About these data: all values are estimated by a machine-learned model of the named method and are neither calculated nor measured. Some random noise has been added.

For a system consisting of a substitutional vanadium atom and the Au_i defect side by side in Ge (remark: all defects neutral), the ML-HSE06 pair binding energy is 2.2 eV.
For a single Fe interstitial held at a monovacancy with four Si substituted in its first shell in germanium (remark: all defects neutral), the interstitial trapping energy at the ML-HSE06 level of theory is about 4.6 eV.
The ML-HSE06 defect-defect binding energy for Ge (Fd-3m) with substitutional Mn sitting right next to Sr substituting for Ge (remark: all defects neutral) is 1.25 eV.
Using ML-HSE06, we find that the pair stabilization energy (energy saved by combining two neutral defects into a neutral complex) for In occupying one Ge site as a nearest neighbour of Pd on the Ge sublattice in germanium is 0.3 eV.
